Antisite Zn on the Te sublattice (Zn_Te) in tetragonal ordered Zn0.75Mg0.25Te (space group I-42m) was studied in ML-DD-RSH-CAM (remark: further charges may be stable), where its trap level E_t − E_v (0/−) equals 2.06 eV. Within ML-r²SCAN+rVV10 with HSE06 band edges, the PrHg(100)/SrSe(100) interface (remark: this method failed a lab check; 4f levels left out) is found to have an n-SBH of 0.16 eV. The (311) surface of Na3P (space group Fm-3m) (from the bulk band edges) was studied in ML-HSE06, where its ionisation energy equals 2.76 eV. Within ML-r2SCAN, cubic Sr2OsInO6 (space group Fm-3m) is found to have an estimated bandgap of 1.13 eV. Within ML-r²SCAN with HSE06 band edges, O on F's site in SbF3 (space group Cmcm) (in the growth that favours it most) (remark: further charges may be stable) is found to have a defect formation energy with E_F halfway between the VBM and CBM of 0.67 eV. CdSn2O2ICl (space group Cm) was studied in ML-r²SCAN+rVV10, where its enthalpy of formation equals -1.21 eV/atom. Within ML-HSE06, Tb on H's site in C15H18O3S (space group P21) (remark: further charges may be stable; 4f levels left out) is found to have a trap level E_t − E_v (+/0) of 2.28 eV. Within an ML model of a dielectric-dependent hybrid + spin-orbit coupling, a PbZrO3/PbSn0.25Zr0.75O3 heterostructure on BaHf0.75Sn0.25O3(001) (remark: this method failed a lab check) is found to have an electron barrier from PbZrO3 into PbZr0.75Sn0.25O3 of -0.05 eV.